Estimated by a model fitted to DFT

Fddd TiSi2(010) on I4/mcm Pt3Ge(101); estimated r2SCAN+rVV10; work of separation 3.68 J/m²